Throughout this document, values are a machine-learned model's estimates of what the named functional would produce, not calculations or measurements. Some random noise has been added.

In this work, the relaxed work of separation (impurity left on the energetically preferred surface) for the Cu(001)/SnO2(110) boundary decorated with 7.0 S atoms per square nanometre (remark: this method failed a lab check: a work of adhesion's change between two substrates) at the ML-r2SCAN+rVV10 level is about 0.6 J m⁻².
The relaxed work of separation (impurity left on the energetically preferred surface) that ML-DFT-r2SCAN assigns to the In(101)/Sr-terminated SrVO3(001) interface after the addition of 0.38 ML of Mn (remark: not checked against measurements) is about 0.7 J m⁻².
The value we adopt for the ML-DFT-r2SCAN dopant segregation energy (positive if the dopant prefers the semiconductor interior to every interface site) of Na at an interstitial site at the TiSi2/Ge(111) interface (remark: an idealized interface) is -1.0 eV.
What does ML-DFT-HSE06 give for the E_bind (neutral defects, positive = bound) of the Mn-Ta pair (Mn_Si–Ta_Si) in zinc blende Si0.5Ge0.5 (F-43m, No. 216, compositionally ordered alloy)? 1.2 eV.
Question: For F on Ge's site next to N on Si's site in zinc-blende SiGe (F-43m, an ordered alloy), what is the binding energy (positive if they attract) (between neutral defects) in ML-DFT-HSE06? Answer: 2.22 eV.
Using ML-DFT-HSE06, we find that the binding energy of the complex (> 0 is attractive) for neutral pair from neutral constituents for the (Si(As) + Pt(i)) complex in GaAs is about 1.28 eV.
Note on the RhO2/SiGe(001) heterointerface hosting the Hf interstitial (remark: an idealized interface): dopant segregation energy (positive if the dopant prefers the semiconductor interior to every interface site) with ML-DFT-r2SCAN is -3.5 eV.
The predicted association energy for neutral defects (positive means attraction) for the cobalt-tungsten pair (Co_Ge–W_Ge) in α-germanium, using ML-DFT-HSE06, is 1.0 eV.
Going by ML-DFT-HSE06, the incremental interstitial binding energy for the Fe_i defect attached to the vacancy-dopant cluster Al4V in diamond-cubic Ge (Fd-3m) (remark: all defects neutral) should be 2.7 eV.
Here the trapping energy (energy released when the neutral cluster binds one more neutral interstitial) for a vacant site bordered by three B in substitutional positions in diamond cubic Si with the Mn_i defect attached is given by ML-DFT-HSE06 as about 3.09 eV.
Our ML-DFT-HSE06 estimate of the E_bind for neutral pair from neutral constituents (energy cost of separating the pair) for the Cu_i–Re_W pair in 2H-WS2 is about 0.7 eV.
With the ML-r2SCAN+rVV10 functional, the interfacial work of separation for the NiAl(110)/MoB(110) interface after the addition of an amount of Cl equivalent to 0.83 ML (remark: this method has passed no lab check, and failed one on pairs that react) works out to 1.5 J m⁻².
ML-DFT-r2SCAN puts the interfacial segregation energy (energy at the preferred interface site, taking the semiconductor interior as zero) for an interface between amorphous Lu0.8Nb0.2O1.7 and Ge(001) containing the Ti_i defect (remark: an idealized interface; a learned potential made the glass) at -3.3 eV.
ML-DFT-r2SCAN | Co(0001) on Al-terminated Ti2AlC(0001) with 4.1e14 Al atoms per square centimetre where the two meet (remark: not checked against measurements) | relaxed separation energy per unit area | 3.4 J m⁻²
System: substitutional C on the Si site where C49-TiSi2 (C49) meets SiGe(110) (remark: an idealized interface); functional: ML-DFT-r2SCAN; segregation energy (energy change on moving the dopant from inside the semiconductor to its most stable interface site): -1.1 eV.
